Ag2BeGeS4 (#82) by ML-DFT-r2SCAN => κ_L (avg., isotopically pure, 300 K, r2SCAN-BTE) 1.03 W m-1 K-1